Machine-learning estimates, not calculations

Ag on In's site next to Mg on In's site in bixbyite In2O3 (Ia-3) was studied in ML-predicted HSE (remark: shallow levels aren't counted), where its (+/0) thermodynamic transition level above the valence band edge equals 0.52 eV.
Within ML-estimated HSE, interstitial Fe next to interstitial Fe in diamond cubic Si (Fd-3m) (remark: shallow levels aren't counted) is found to have a (2+/+) thermodynamic transition level above the valence band edge of 0.39 eV.